# Neural-network predictions for known or invented materials (not first-principles results)

[ML-r²SCAN] Yb16Tl6NiPt3 [P-1, No. 2]: estimated band gap = 0.00 eV
[ML-r²SCAN] La4RuPd [P-1, No. 2]: shear modulus = 12.0 GPa
[ML-r2SCAN with HSE06 band edges] Al5As3S3 [Pmm2, No. 25], carbon-for-arsenic substitution (C_{As}) (remark: further charges may be stable): transition level above valence band (0/-1) = 0.17 eV
[ML-HSE] NaCaIrH6 (110) [F-43m, No. 216], from the bulk band edges: ionization potential = 6.96 eV
[ML-r²SCAN] amorphous Sn61Li23Ge16 oxide (remark: a learned potential made the glass): static dielectric constant = 12.9
[ML-r²SCAN] Sc4HfTaMo4C10 [R-3m, No. 166]: energy of formation = -0.55 eV per atom
[ML-r2SCAN+rVV10] LiGaH4C9N6 (110) [P-1, No. 2]: ionization potential = 7.45 eV
[ML-HSE] LiTb(SO4)2·H2O [P3_121, No. 152]: electronic permittivity = 2.53
[ML-HSE] Lu2NiO4 (010) [Cmc2_1, No. 36], from the bulk band edges: ionization potential = 6.90 eV
[ML-r²SCAN] Sc5TiPd6 [Immm]: estimated band gap = 0.00 eV
[ML-HSE] BeCu21Ni3Hg7Se32 [P3m1, No. 156]: estimated band gap = 0.00 eV
[ML-r2SCAN+rVV10] C6H9ClN2O6P2 [P-1, No. 2]: mean electron mass = 10.5 electron masses
[ML-r²SCAN] KAg9Ga2 (100) [I4_1/amd, No. 141]: work function = 3.64 eV
[ML-r²SCAN] AgCdVO3Te [P2_1, No. 4]: energy of formation = -1.47 eV per atom
[ML-r2SCAN+rVV10] orthorhombic Sr3As4(110)/hexagonal NbN(10-10) interface (remark: this method failed a lab check): work of separation = 1.03 J/m²
[ML-r²SCAN] RhBi–AlN(0001) interface: interface energy = 2.25 J/m²